Estimated by a model fitted to DFT

We ran surrogate r2SCAN+rVV10 on YGe₃(010) (Cmcm)/Co(0001) (P6₃/mmc) and found that its W_sep is 3.65 J/m^2.
When Ag(100) (Fm-3m)/Ta₅Ge₃(110) (I4/mcm) is calculated with surrogate r2SCAN+rVV10, the W_sep is 2.63 J/m^2.
We ran surrogate r2SCAN+rVV10 on Nb₂C(011) (Pnma)/NdOCl(001) (P4/nmm) (remark: this method failed a lab check: work of separation) and found that its W_sep is 0.83 J/m^2.
We ran surrogate r2SCAN+rVV10 on Pt(001) on VSi2(0001) (C40 structure) (remark: this method has passed no lab check, and failed one on pairs that react) and found that its W_sep is 5.04 J/m^2.
We ran surrogate r2SCAN+rVV10 on W(110) on orthorhombic perovskite-type YAlO₃(100) (remark: this method failed a lab check: a work of adhesion's change between two substrates) and found that its W_sep is 1.85 J/m^2.
We ran surrogate r2SCAN+rVV10 on SiO₂(001) (P4₁2₁2)/Gd₂Ti₂O₇(100) (Fd-3m) and found that its W_sep is 1.97 J/m^2.
We ran surrogate r2SCAN+rVV10 on In(101) (I4/mmm)/PbTiO₃(100) (P4mm) (remark: this method failed a lab check: work of separation) and found that its W_sep is 0.65 J/m^2.
When I4/mmm ZrAl3(001) on P63/mmc NiSb(10-11) is calculated with surrogate r2SCAN+rVV10, the W_sep is 3.35 J/m^2.
When Pnma Ni2Si(001) on I4/m Hf5Te4(110) is calculated with surrogate r2SCAN+rVV10, the W_sep is 2.08 J/m^2.
When Fm-3m Ca(111) on P-3m1 CaMg2As2(10-11) is calculated with surrogate r2SCAN+rVV10 (remark: this method failed a lab check: work of separation), the W_sep is 0.8 J/m^2.
When P63/mmc Cr2AlC(0001) on Fd-3m YNi2(110) is calculated with surrogate r2SCAN+rVV10, the W_sep is 4.37 J/m^2.
We ran surrogate r2SCAN+rVV10 on K₂S₃(110) (Cmc2₁)/GaSb(110) (F-43m) and found that its W_sep is 0.35 J/m^2.